Machine-learning estimates, not calculations

ML-predicted HSE06 run on ferroelectric orthorhombic HfO2, 1NN complex of substitutional Lu on the Hf site with a single Hf vacancy finished: complex binding energy for total charge 0 = 0.83 eV